Neural-network predictions for known or invented materials (not calculations)

Within ML-r2SCAN, the neutral point defect V_N in N2PaTi (space group P4/mmm, no. 123) (N-rich chemical potentials) is found to have an E_form of 3.81 eV.
A neutral Ti vacancy in TiGeO4 (space group P63/mmc) (Ti-rich) was studied in ML-r2SCAN, where its E_form equals 14.37 eV.
Within ML-r2SCAN, the neutral point defect V_Zr in As9Ni10P4Zr15 (space group Imm2, no. 44) (Zr-rich chemical potentials) is found to have an E_form of 2.10 eV.
Within ML-r2SCAN, the neutral point defect V_Cu in Cu12Hf3Mg2Y (space group Cm, no. 8) (Cu-rich chemical potentials) is found to have an E_form of 1.07 eV.